Neither calculated nor measured, every value below is a machine-learned model's estimate of what the named method would find. Some random noise has been added.

The estimated DFT (r2SCAN) prediction for the interfacial segregation energy (energy at the preferred interface site, taking the semiconductor interior as zero) of an extra Zn atom between lattice sites at an interface site in the dinickel silicide (Co2Si type)/germanium (111) stack (remark: an idealized interface) is -2.05 eV.
Estimated pair binding energy (neutral pair from neutral constituents, energy cost of separating the pair) for Br at the As position complexed with interstitial Fe in CuAu-type In₀.₅Ga₀.₅As (modeled as an ordered alloy) (estimated hybrid DFT (HSE06)): about 0.29 eV.
At the estimated hybrid DFT (HSE06) level, the binding energy of the complex (neutral defects, energy cost of separating the pair) for the N–Bi complex (N<sub>Si</sub>–Bi<sub>Ge</sub>) in zinc-blende GeSi (ordered alloy structure) is about 1.3 eV.
Based on estimated hybrid DFT (HSE06), the pair binding energy for neutral defects (energy cost of separating the pair) for a N–N defect pair (N_O–Nᵢ) in tetragonal tin monoxide is estimated at 0.7 eV.
The predicted incremental binding energy (separate cluster and interstitial minus the combined complex, all neutral) for a vacant site bordered by four Al in substitutional positions in diamond cubic elemental silicon (Fd3̄m) after capturing an interstitial Cu atom, using estimated hybrid DFT (HSE06), is 1.9 eV.
For nickel (001) on bixbyite-structured indium oxide (110) with a sheet density of 1.4e15 Cl atoms per cm² between them (remark: this method failed a lab check: a work of adhesion's change between two substrates), we find the estimated r2SCAN+rVV10 interfacial work of separation to be 0.5 J m⁻².
The estimated r2SCAN+rVV10 result for the relaxed work of adhesion of sodium (110) deposited over O impurities at 8.3e14 cm⁻² on strontium fluoride (111) (remark: this method failed a lab check: a work of adhesion's change between two substrates) is 0.7 J m⁻².
The value we adopt for the estimated DFT (r2SCAN) relaxed work of separation (cost per unit area of detaching the film, with the impurity on the more favourable face) of the titanium nitride (001)/lanthanum aluminate (11-20) interface after the addition of a sheet density of 7.4e14 Cl atoms per cm² (remark: not checked against measurements) is 0.38 J m⁻².
For substitutional S on the Si site at the interface that silicon (001) forms with YGa6 (remark: an idealized interface), estimated DFT (r2SCAN) gives the segregation energy (dopant energy at the best interface site minus that inside the semiconductor) as -2.2 eV.
For a system consisting of tin (100) deposited over 5.4 atoms/nm² of O on polar orthorhombic hafnia-structured zirconia (110) (remark: not checked against measurements), the estimated DFT (r2SCAN) relaxed work of adhesion is 1.20 J m⁻².
